# Surrogate-model predictions (not first-principles results)

Q: What does ML-r²SCAN+U shifted to the HSE06 gap give for MnTaO4 (Cmmm)?
A: The long-wavelength index of refraction is 2.2.